1. ZnGaGeSb3 in Imm2: ML-r²SCAN+rVV10 vibrational Helmholtz energy A_vib at 298 K -39 meV/atom
2. K2La4Cu2PtO11 in P-1: ML-DFT (r2SCAN) vibrational Helmholtz energy A_vib at 298 K 15 meV/atom
3. Ag2InGaSe4 in I-4: ML-r²SCAN+rVV10 vibrational Helmholtz energy A_vib at 298 K -52 meV/atom
4. Tb2VFeCuSO12 in P1: ML-DFT (r2SCAN) vibrational Helmholtz energy A_vib at 298 K 46 meV/atom
5. Ca6TeSe5 in C2/m: ML-r²SCAN+rVV10 vibrational Helmholtz energy A_vib at 298 K -29 meV/atom
6. Mg2ScCr3S8 in R-3m: ML-DFT (r2SCAN) vibrational Helmholtz energy A_vib at 298 K 13 meV/atom
7. LiGe4NiO8 in Pnnm: ML-r²SCAN+U vibrational Helmholtz energy A_vib at 298 K 45 meV/atom
8. ScNb2Ga4 in I4/mmm: ML-DFT (r2SCAN) vibrational Helmholtz energy A_vib at 298 K -16 meV/atom